Surrogate-model predictions

With ML-predicted DFT-HSE06, we obtain for a pair made of a bromine atom occupying an oxygen lattice site and an arsenic atom occupying an oxygen lattice site in ordered Hf0.5Zr0.5O2 [Pc] (ordered alloy) (remark: shallow levels aren't counted) a (8+/6+) level's depth below the conduction band minimum of 4.7 eV.